Compound  Space group  Case  Functional  Remark  Result
Cr3CoMg2S8  R-3m, no. 166  -  ML-r2SCAN  -  formation energy -1.13 eV per atom
Ir4Tl12S3O21  Imm2, no. 44  -  ML-r2SCAN  without LO-TO splitting  highest zone-center phonon 995 cm⁻¹
Ca3MgGa3  Cm  -  ML-r2SCAN  -  plasma frequency 3.06 eV
ordered GaSb0.125As0.875  F-43m, no. 216  antimony-on-gallium antisite  ML-r2SCAN with HSE06 band edges  further charges may be stable  transition level above valence band (+1/0) 0.75 eV
Bi6Mg2La3  C2/m, no. 12  -  ML-r2SCAN  -  plasma frequency 3.45 eV
Ba4SrAg  C2/c  (010) surface  ML-r2SCAN  -  surface energy 0.31 J/m²
film of LaAlO3(11-20) (R-3c) on GaSb(110) (F-43m)  -  -  ML-r2SCAN+rVV10  this method failed a lab check  work of separation 0.70 J/m²
Li2V3O8  C2/m  (100) surface  ML-r2SCAN+U  -  surface energy 0.43 J/m²
Zr2InTe4  C2/m, no. 12  -  ML-r2SCAN+rVV10  -  estimated band gap 0.00 eV
BiS2 (bismuth disulfide)  P21, no. 4  (101) surface, from the bulk band edges  ML-HSE06  -  ionization energy 5.60 eV
Fe2CrZnV7O21  Pnma, no. 62  -  ML-HSE06  -  estimated band gap 2.04 eV
double perovskite NbScCa2O6  -  -  ML-r2SCAN  -  mean lattice thermal conductivity with one isotope of each element at 300 K by the Boltzmann equation in r2SCAN 4.8 W/(m K)